| Formula | Method | Remark | Result |
|---|---|---|---|
| In0.5Al0.0625Ga0.4375As/AlAs1−xSbx (x = 0.1875) interface, strained to Zn0.125Cd0.875Se (001) | ML-HSE06 + spin-orbit coupling | this method failed a lab check | valence-band edge of In0.5Al0.0625Ga0.4375As above that of AlAs0.8125Sb0.1875 0.18 eV |
| AlAs0.0625P0.9375/GaAs0.3125P0.6875 on GaAs(110) | ML-HSE06 + spin-orbit coupling | this method failed a lab check | valence-band edge of AlAs0.0625P0.9375 above that of GaAs0.3125P0.6875 -0.68 eV |